Sc$_{7}$TaNi$_{3}$Ge$_{20}$ (Pmc2$_{1}$, No. 26) by ML-r2SCAN -> solar energy absorption of an opaque layer 38.7 %
MoMnIrGe (F$\bar{4}$3m, No. 216) by ML-r2SCAN -> solar energy absorption of an opaque layer 47.2 %
Sr8MgAu2 (C2/m) by ML-r2SCAN -> solar energy absorption of an opaque layer 34.2 %
ZnGa4Sn5 (Pmmm) by ML-r2SCAN -> solar energy absorption of an opaque layer 11.2 %
Y$_{3}$Ta$_{8}$Cr$_{3}$Ga$_{2}$C$_{14}$ (Cmce, No. 64) by ML-r2SCAN -> solar energy absorption of an opaque layer 48.5 %
SrAlIn$_{61}$Cl$_{7}$ (I4/mmm, No. 139) by ML-r2SCAN -> solar energy absorption of an opaque layer 24.1 %
Zr2Mn (I4/mmm) by ML-r2SCAN -> solar energy absorption of an opaque layer 39.6 %
PdAu$_{2}$Zn$_{8}$ (Imm2, No. 44) by ML-r2SCAN -> solar energy absorption of an opaque layer 25.6 %
Sn3Rh2Zn (R-3c) by ML-r2SCAN -> solar energy absorption of an opaque layer 37.6 %
PtAuSe$_{4}$ (C2/m, No. 12) by ML-r2SCAN+rVV10 -> solar energy absorption of an opaque layer 33.6 %
CoNi (P4/mmm, No. 123) by ML-r2SCAN -> solar energy absorption of an opaque layer 29.4 %
PdIrSe$_{3}$ (Cmc2$_{1}$, No. 36) by ML-r2SCAN -> solar energy absorption of an opaque layer 51.4 %
CaSn$_{4}$Ru$_{5}$ (P4/mmm, No. 123) by ML-r2SCAN -> solar energy absorption of an opaque layer 48.2 %
FeRh$_{2}$InSi (P4/nmm, No. 129) by ML-r2SCAN -> solar energy absorption of an opaque layer 43.2 %
Mg$_{4}$Cu$_{5}$Ga$_{2}$ (C2/m, No. 12) by ML-r2SCAN -> solar energy absorption of an opaque layer 26.1 %
Ge$_{2}$MnB$_{2}$ (Immm, No. 71) by ML-r2SCAN -> solar energy absorption of an opaque layer 44.0 %
Sr$_{3}$Rh$_{4}$Bi$_{4}$ (Immm, No. 71) by ML-r2SCAN+rVV10 -> solar energy absorption of an opaque layer 47.6 %
Ti$_{2}$MoAl (P4/mmm, No. 123) by ML-r2SCAN -> solar energy absorption of an opaque layer 43.5 %
HfZnBiPd$_{5}$Pt$_{8}$ (P4mm, No. 99) by ML-r2SCAN -> solar energy absorption of an opaque layer 34.3 %
SrNi2SbAs (P4/nmm) by ML-r2SCAN -> solar energy absorption of an opaque layer 44.2 %
Al$_{2}$Ag$_{5}$In$_{5}$ (Pmmm, No. 47) by ML-r2SCAN -> solar energy absorption of an opaque layer 20.6 %
Y$_{2}$Pd$_{3}$Mo$_{2}$ (C2/m, No. 12) by ML-r2SCAN -> solar energy absorption of an opaque layer 40.9 %
SrCuZnFe2 (I-4m2) by ML-r2SCAN -> solar energy absorption of an opaque layer 41.3 %
VW$_{5}$In$_{2}$ (P$\bar{6}$2m, No. 189) by ML-r2SCAN -> solar energy absorption of an opaque layer 42.7 %
YCa2Au2 (I4/mmm) by ML-r2SCAN -> solar energy absorption of an opaque layer 34.0 %
Hf$_{2}$AlIn$_{3}$Pd$_{16}$ (Pc, No. 7) by ML-r2SCAN -> solar energy absorption of an opaque layer 41.1 %
Ba$_{2}$In$_{4}$Ni$_{3}$Sn (P$\bar{4}$m2, No. 115) by ML-r2SCAN -> solar energy absorption of an opaque layer 39.8 %
hexagonal TmPd2Al (P63/mmc, No. 194) by ML-r2SCAN -> solar energy absorption of an opaque layer 34.7 %
AgYTe$_{2}$O$_{8}$ (Cmmm, No. 65) by ML-r2SCAN -> solar energy absorption of an opaque layer 83.8 %
YScTaTe$_{3}$S$_{3}$ (P3m1, No. 156) by ML-r2SCAN+rVV10 -> solar energy absorption of an opaque layer 63.7 %
SrRu$_{5}$As$_{2}$ (Immm, No. 71) by ML-r2SCAN -> solar energy absorption of an opaque layer 38.5 %
Ba2NiAu3 (Cm) by ML-r2SCAN -> solar energy absorption of an opaque layer 50.7 %